Predictions of a model fitted to DFT

With ML-r2SCAN, we obtain for Sr2Co7Ni [#2] a normalized volume derivative of the magnetic moment, (V/M)(dM/dV) of 0.44.

With ML-r2SCAN, we obtain for CuRh2Zn [#225] an absorptive part ε2 of the interband dielectric function averaged from 800 to 2500 nm of 33.1.